Estimates for ideal, clean interfaces

crystal & functional & remark & work of separation [J/m²] \\
\hline
P4/mmm K$_2$PdCl$_4$(100) grown on P6$_3$/mmc LaSeF(0001) & surrogate r²SCAN+rVV10 & - & 0.83 \\
Im$\bar{3}$m V(100) grown on Fm$\bar{3}$m Al(111) & surrogate r²SCAN+rVV10 & - & 3.55 \\
Fm-3m Au(110) on Pbca PdS2(001) & surrogate r²SCAN+rVV10 & this method failed a lab check: work of separation & 0.99 \\
Fm$\bar{3}$m LaH$_2$(110) grown on R3m NiS(02$\bar{2}$1) & surrogate r²SCAN+rVV10 & - & 2.5 \\
F$\bar{4}$3m BAs(110) grown on Cmc2$_1$ Si$_2$N$_2$O(110) & surrogate r²SCAN+rVV10 & - & 1.76 \\
P63/mmc Be(10-10) on Pnma CaH2(001) & surrogate r²SCAN+rVV10 & this method failed a lab check: work of separation & 1.3 \\
I4/mcm AgAuF$_4$(100) grown on Pm$\bar{3}$m KMgH$_3$(100) & surrogate r²SCAN+rVV10 & - & 0.93 \\
I4/mcm Zr$_2$Ni(101) grown on P3$_1$21 Te(10$\bar{1}$0) & surrogate r²SCAN+rVV10 & this method failed a lab check: work of separation & 3.38 \\
P4/mmm PdHg(110) grown on Fm$\bar{3}$m YH$_2$(111) & surrogate r²SCAN+rVV10 & - & 1.74 \\
P-3m1 ZrTe2(0001) on Fd-3m Fe3O4(111) & surrogate r²SCAN+rVV10 & - & 0.86 \\
Fm$\bar{3}$m HoTe(100) grown on Pm$\bar{3}$m TbMg(100) & surrogate r²SCAN+rVV10 & - & 1.59 \\
Fm-3m NaI(110) on F-43m GaN(110) & surrogate r²SCAN+rVV10 & - & 0.67 \\
Fd$\bar{3}$m ZnAl$_2$O$_4$(100) grown on Pm$\bar{3}$m KMgH$_3$(100) & surrogate r²SCAN+rVV10 & - & 1.55 \\
P2$_1$/c Pd$_7$Se$_2$(001) grown on Fm$\bar{3}$m Au(110) & surrogate r²SCAN+rVV10 & - & 2.52 \\
P4/mmm TiAlN$_2$(001) [rock salt (100)] grown on I4/mmm TiAl$_3$(112) & surrogate r²SCAN+rVV10 & - & 2.16 \\
R$\bar{3}$ TiNb$_3$O$_6$(10$\bar{1}$1) grown on Immm Sr$_2$PdO$_3$(001) & surrogate r²SCAN+rVV10 & - & 1.6 \\
Fm$\bar{3}$m MgS(100) grown on P4/mmm Ca$_3$BN$_3$(110) & surrogate r²SCAN+rVV10 & - & 0.83 \\
Fm-3m ThP(100) on P6/mmm NbB2(0001) & surrogate r²SCAN+rVV10 & - & 3.08 \\
Pm-3n V3Ge(100) on P41212 Ti5Si4(101) & surrogate r²SCAN+rVV10 & - & 3.92 \\
Pm$\bar{3}$m FeNi$_3$(100) grown on P4/mbm YB$_4$(001) & surrogate r²SCAN+rVV10 & - & 4.56 \\
I$\bar{4}$ Ni$_3$P(100) grown on I4/mmm In(101) & surrogate r²SCAN+rVV10 & - & 2.46 \\
Pnnm CuSe$_2$(101) grown on I4/mmm TaNi$_2$(001) & surrogate r²SCAN+rVV10 & - & 3.23 \\
Fd$\bar{3}$m HfMo$_2$(110) grown on F$\bar{4}$3m CdSe(110) & surrogate r²SCAN+rVV10 & this method failed a lab check: work of separation & 2.33 \\
P6$_3$/mcm Ta$_5$N$_6$(0001) grown on Fd$\bar{3}$m C(111) & surrogate r²SCAN+rVV10 & this method failed a lab check: work of separation & 4.41 \\